Formula & Theory & Remark & Electron barrier [eV] \\
\hline
BaZnF4(010) (Cmc2_1) covered by Pt2Si(112) (I4/mmm) & ML-r2SCAN+rVV10 with HSE06 band edges & this method failed a lab check & 2.6 \\
YBO3(100) (Cmcm) covered by Cu(100) (Fm-3m) & ML-r2SCAN+rVV10 with HSE06 band edges & this method failed a lab check & 3.2 \\
C(100) (Fd-3m) covered by Ti5Se4(110) (I4/m), fit 2 & ML-r2SCAN+rVV10 with HSE06 band edges & this method failed a lab check & 4.2 \\
Fm-3m Cu(111) on P-3m1 PtS2(0001) & ML-r2SCAN+rVV10 with HSE06 band edges & this method failed a lab check & 0.5 \\
Im-3m Ta(100) on R-3c NaNO3(0001) & ML-r2SCAN+rVV10 with HSE06 band edges & this method failed a lab check & 1.2 \\
Fm-3m LuS(100) on Fm-3m ThO2(111) & ML-r2SCAN+rVV10 with HSE06 band edges & this method failed a lab check & 1.0 \\
Pm-3n Mo3Ga(110) on P63mc AlN(11-20), fit 3 & ML-r2SCAN+rVV10 with HSE06 band edges & this method failed a lab check & 2.7 \\
Pm-3m YMg(100) on P21/c ZrO2(11-1) & ML-r2SCAN+rVV10 with HSE06 band edges & this method failed a lab check & 0.7 \\
HfO2(101) (P4_2/nmc) covered by LuPd(100) (Pm-3m) & ML-r2SCAN+rVV10 with HSE06 band edges & this method failed a lab check & 1.4 \\
Cd2GeAs4(001) (Pnma) covered by Au(111) (Fm-3m) & ML-r2SCAN+rVV10 with HSE06 band edges & this method failed a lab check & 0.6 \\
In2O3(110) (Ia-3) covered by AcH2(111) (Fm-3m) & ML-r2SCAN+rVV10 with HSE06 band edges & this method failed a lab check & -0.5 \\
InP(110) (F-43m) covered by Cr3C2(001) (Pnma) & ML-r2SCAN+rVV10 with HSE06 band edges & this method failed a lab check & 0.2 \\
Fm-3m Ag(110) on F-43m AgBr(110) & ML-r2SCAN+rVV10 with HSE06 band edges & this method failed a lab check & 0.8 \\
Si2CN4(100) (Aea2) covered by MoSi2(101) (I4/mmm) & ML-r2SCAN+rVV10 with HSE06 band edges & this method failed a lab check & 3.1 \\
PbS(100) (Fm-3m) covered by TaC(100) (Fm-3m) & ML-r2SCAN+rVV10 with HSE06 band edges & this method failed a lab check & -0.5 \\
K2S(111) (Fm-3m) covered by YAg(111) (Pm-3m) & ML-r2SCAN+rVV10 with HSE06 band edges & this method failed a lab check & 0.0 \\
SrO(100) (Fm-3m) covered by Nb2Se(001) (C2/m) & ML-r2SCAN+rVV10 with HSE06 band edges & this method failed a lab check & 1.8 \\
AlN(0001)A (P6_3mc) covered by ScGe(010) (Cmcm), fit 2 & ML-r2SCAN+rVV10 with HSE06 band edges & this method failed a lab check & 2.5 \\
MoTe2(0001) (P6_3/mmc) covered by TiAl3(112) (I4/mmm) & ML-r2SCAN+rVV10 with HSE06 band edges & this method failed a lab check & 0.3 \\
P6/mmm YCu5(10-10) on P63mc CdSe(11-20), fit 4 & ML-r2SCAN+rVV10 with HSE06 band edges & this method failed a lab check & -0.2 \\
CaMg2Bi2(10-11) (P-3m1) covered by Al(100) (Fm-3m) & ML-r2SCAN+rVV10 with HSE06 band edges & this method failed a lab check & 0.8 \\
P63/mmc RhTe(10-10) on Cccm SrGa2Te4(010) & ML-r2SCAN+rVV10 with HSE06 band edges & this method failed a lab check & 0.6 \\
CuCrO2(1-102) (R-3m) covered by Co2AlSi2(01-11) (P-3m1) & ML-r2SCAN+rVV10 with HSE06 band edges & this method failed a lab check & 1.6 \\
BaTiO3(110) (P4mm) covered by Ni2Si(101) (Pnma) & ML-r2SCAN+rVV10 with HSE06 band edges & this method failed a lab check & 0.0 \\